Machine-learning estimates, not calculations

At the estimated DFT-HSE06 level, the Cl–P complex (Clᵢ–P_{N}) in gallium(III) nitride (remark: shallow levels aren't counted) shows a (0/+) defect level above the top of the valence band of 2.49 eV.
According to surrogate DFT-HSE06, the H–Cu complex (Hᵢ–Cuᵢ) in 4H-carborundum (remark: shallow levels aren't counted) has a (0/2+) defect level above the top of the valence band of 1.14 eV.
According to surrogate DFT-r2SCAN, Co migration by the interstitial mechanism in Y2O3 [Ia-3] (bixbyite, charge +3) has a migration barrier of 1.62 eV.
At the estimated DFT-r2SCAN level, vanadium migration by the interstitial mechanism in InP [F-43m] (zinc-blende, charge +1) shows a migration barrier of 0.99 eV.